A fitted model's guesses

With ML-r²SCAN, we obtain for scandium dissolved at low concentration in iron [Im-3m] a heat of solution from its element of 0.58 eV. With ML-r²SCAN, we obtain for aluminum dissolved at low concentration in iridium [Fm-3m] a heat of solution from its element of -1.69 eV. With ML-r²SCAN, we obtain for nickel dissolved at low concentration in titanium [P63/mmc] a heat of solution from its element of 0.26 eV.